Surrogate-model predictions for materials that may not exist (not first-principles results)

crystal; functional; interface energy [J/m²]
ScIr contact to Cd2SeTe (110); ML-DFT (r2SCAN); 0.24
TaSn2 contact to GaN (000-1); ML-DFT (r2SCAN); 1.25
PdAs2 contact to Ge (110); ML-DFT (r2SCAN); 0.79
BaGe contact to ZnO (0001); ML-DFT (r2SCAN); -1.12
HfSn on InAlAs2(001); ML-DFT (r2SCAN); 0.26
Mg2Er contact to AlSb (110); ML-DFT (r2SCAN); -0.32
Ti3Ir contact to 4H-SiC (000-1); ML-DFT (r2SCAN); 0.85
Pt3Si contact to diamond (110); ML-DFT (r2SCAN); 3.97
PtBi2 on BAs(110); ML-DFT (r2SCAN); 1.27
LaSi2 contact to AlGaN2 (0001); ML-DFT (r2SCAN); 0.73
PdGa5 on ZnO(10-10); ML-DFT (r2SCAN); 0.48
ScRu on InGaAs2(001); ML-DFT (r2SCAN); -0.54
NiSb contact to AlGaAs2 (001); ML-DFT (r2SCAN); 0.98
YSe on InGaAs2(110); ML-DFT (r2SCAN); -0.04
V3Ir contact to AlGaSb2 (001); ML-DFT (r2SCAN); 1.17
Pd5B2 contact to GaP (001); ML-DFT (r2SCAN); 0.63
Er5Ga3 contact to Ga2AsP (110); ML-DFT (r2SCAN); -1.20
Cr3Ge contact to Ga2AsSb (001); ML-DFT (r2SCAN); 1.68
K contact to 3C-SiC (001); ML-DFT (r2SCAN); 1.87
Ni3B on InP(110); ML-DFT (r2SCAN); 0.78
Pd2Si contact to InGaP2 (001); ML-DFT (r2SCAN); 0.91
K contact to GaP (110); ML-DFT (r2SCAN); 0.10
ZrGa contact to AlP (110); ML-DFT (r2SCAN); 0.26
La2Ni3 on O-terminated diamond(111); ML-DFT (r2SCAN); -5.26
Sc5Sn3 contact to Cd2SeTe (001); ML-DFT (r2SCAN); -0.94
Sc contact to GaAs (110); ML-DFT (r2SCAN); -3.14
FeGe contact to Si (110), with S segregated at the interface; ML-DFT (r2SCAN); 1.08
ScPt contact to InAlAs2 (001); ML-DFT (r2SCAN); 0.36
Ti3Ga on Ge(111); ML-DFT (r2SCAN); 0.05
Pt2Ge contact to AlGaAs2 (001); ML-DFT (r2SCAN); 0.23
Cr3Ge contact to CdTe (001); ML-DFT (r2SCAN); 1.66
WSi2 contact to α-Ga2O3 (11-20); ML-DFT (r2SCAN); -0.38